Surrogate-model predictions

Calculations on a zirconium substitutional on hafnium paired with a tungsten substitutional on hafnium in polar orthorhombic hafnium(IV) oxide in Pca2₁, No. 29 with surrogate HSE06 (remark: shallow levels aren't counted) yield a transition level above valence band (-4/-6) of 5.86 eV. With ML-r2SCAN, we obtain for Mnᵢ diffusion in 4H-carborundum in P6₃mc, No. 186 (neutral charge state) a migration barrier of 2.2 eV. Calculations on an interstitial hydrogen atom paired with a native aluminum interstitial in θ-aluminum(III) oxide in C2/m, No. 12 with surrogate HSE06 yield a binding energy (positive if they attract) (Al_i(+3) + H_i(-1) → Al_i–H_i(+2)) of 3.45 eV. With surrogate HSE06, we obtain for interstitial F next to interstitial Fe in diamond cubic Si in Fd-3m a binding energy (positive if they attract) (F_i(+1) + Fe_i(0) → F_i–Fe_i(+1)) of 0.45 eV.